Estimates, from a fitted model

A: CsPt7 has an ML-estimated modulus of compression of 120 GPa. The ML-estimated bulk modulus B of GdO2 (space group Fm-3m) takes the value 160 GPa. What's the ML-estimated bulk modulus B of C<sub>8</sub>H<sub>2</sub>Lu<sub>6</sub>S<sub>23</sub>? It's 30.9 GPa. Importantly, the ML-estimated bulk modulus of Sr<sub>3</sub>AsSb<sub>1.96</sub>P<sub>0.04</sub> is 38.2 GPa.